One useful number: GdV₃GeO₁₁ has an ML-estimated thermal conductivity of 0.0111 W/(cm K).
One useful number: RbGaBr4 has an ML-estimated enthalpy of formation ΔH_f of -1.42 eV/atom.
One useful number: SrTaAgSe has an ML-estimated bandgap of 0.40 electron volts.
One useful number: Mn₀.₂₅V₀.₇₅ has an ML-estimated Young's modulus of 155 GPa.
One useful number: Li₀.₇₅Na₀.₂₅AlV₂O₇ has an ML-estimated refraction index of 1.99.
One useful number: RhGeS3 [R-3] has an ML-estimated Debye temperature θ_D of 284 K.
One useful number: Cs₈SiSb₃As₉ has an ML-estimated bandgap of 0.80 electron volts.
One useful number: Sc₁₅SiTeSe₁₈ has an ML-estimated optical dielectric constant of 8.3.
One useful number: BrCl5 has an ML-estimated thermal conductivity of 0.00258 W/(cm K).
One useful number: CuMgC₂O₆ has an ML-estimated elastic constant C44 of 45.5 gigapascals.
One useful number: HfTa₆B₂C₃ has an ML-estimated bulk modulus B of 244 gigapascals.
One useful number: LiGa₀.₉₁In₀.₀₉Te₂ has an ML-estimated bandgap of 2.15 electron volts.
One useful number: Co₂CrIn₄ has an ML-estimated Young's modulus of 114 GPa.